Q: What does ML-r2SCAN+rVV10 give for layered boron nitride-structured BN (0001) with a Fe (110) overlayer (remark: this method failed a lab check)?
A: The work of separation W_sep is 0.57 J m-2.

Q: What does ML-r2SCAN give for rhombohedral Sn2Rh2Ga15 (R-3m, No. 166)?
A: The formation energy per atom is -0.12 eV per atom.

Q: What does ML-r2SCAN+rVV10 give for the (010) surface plane of triclinic Na4MnSb2S8 (P-1, No. 2) (from the bulk band edges)?
A: The ionization energy is 4.95 eV.

Q: What does ML-HSE06 + SOC give for the CdS/Sn0.125Ge0.875 interface (substrate: Zn0.75Cd0.25Te(001)) (remark: this method failed a lab check)?
A: The conduction band offset ΔEc (positive if lower in CdS) is -0.28 eV.

Q: What does ML-r2SCAN+rVV10 give for Cu3Au(111) on NiSi2(110) (fluorite structure) (remark: this method failed a lab check)?
A: The work of separation W_sep is 2.68 J m-2.

Task: estimate the ML-r2SCAN result for a neutral Ni monovacancy in orthorhombic NiCuF4 (Cmc21, No. 36) (Ni-rich conditions).
Answer: E_form 4.52 eV

Task: estimate the ML-r2SCAN result for the (01-12) surface plane of rhombohedral BiCu3Mg2O6 (R-3c, No. 167).
Answer: E_surf 0.64 J m-2

Task: estimate the ML-r2SCAN+rVV10 result for amorphous Ta-Ga-Zr-O (cation ratio Ta:Ga:Zr = 54:28:18) (remark: a learned potential made the glass).
Answer: E-modulus 98 GPa

Task: estimate the ML-r2SCAN+rVV10 with HSE06 band edges result for WO3 (−101) with a W (110) overlayer.
Answer: Schottky barrier to the conduction band -0.09 eV

Task: estimate the ML-r2SCAN result for the Mo host with Pd solute at T = 450 K.
Answer: ΔG_seg at grain boundaries -1.20 eV

Q: What does ML-r2SCAN give for the (111) surface of Zr6Co16Ge7 (Fm-3m)?
A: The E_surf is 2.11 J m-2.

Q: What does ML-PBEsol give for the (11-24) surface plane of hexagonal Ca2In (P63/mmc, No. 194)?
A: The electron work function is 3.04 eV.

Task: estimate the ML-r2SCAN result for a dilute Ru solute in Cr (Im-3m).
Answer: solution energy E_sol (elemental solute reference) 0.41 eV

Task: estimate the ML-r2SCAN result for Sr5Sn2P6 (Pbam).
Answer: optical dielectric constant calculated with r2SCAN 8.5

Task: estimate the ML model of the study of adsorption in HSE06 (starting from r2SCAN's structures) result for the (10-2) surface plane of monoclinic NiVSe2 (P21/c, No. 14).
Answer: DFT-HSE06 adsorption energy of atomic hydrogen 0.25 eV

Task: estimate the ML-HSE06 result for substitutional P on the As site in tetragonal BeZnGe2As4 (I-4, No. 82) (remark: further charges may be stable).
Answer: transition level ε(-1/0) measured from the VBM 1.37 eV

Task: estimate the ML-r2SCAN result for orthorhombic Na6Mo2W4O21 (Cmcm, No. 63).
Answer: static εr 6.6

Q: What does ML-r2SCAN give for a RuSn gate on amorphous Al2O3 (remark: a learned potential made the glass; this method failed a lab check)?
A: The effective work function of the metal on the dielectric is 4.41 eV.

Task: estimate the ML-r2SCAN+rVV10 with HSE06 band edges result for Hf-terminated SrHfO3 (010) with a Ba (110) overlayer.
Answer: Schottky barrier to the conduction band 0.69 eV

Task: estimate the ML-r2SCAN result for Nb4MnZn3 (I4/mcm).
Answer: estimated E_gap 0.00 eV

Task: estimate the ML-r2SCAN+rVV10 result for a Tc (10-10) [P63/mmc]/AgCd2GaS4 (100) [Pmn21] stack (remark: this method failed a lab check).
Answer: work of separation W_sep 2.19 J m-2

Q: What does ML-r2SCAN+rVV10 give for triclinic Ti2H6FP5O4 (P-1, No. 2)?
A: The mh* is 2.18 m_e.

Q: What does ML-r2SCAN+rVV10 give for monoclinic SrZr(AsO4)2 (C2/m, No. 12)?
A: The bulk elastic modulus is 57 GPa.

Q: What does ML-r2SCAN+rVV10 give for a Sr (0001) [P63/mmc]/AlAs (110) [F-43m] stack (remark: this method failed a lab check)?
A: The work of separation W_sep is 1.38 J m-2.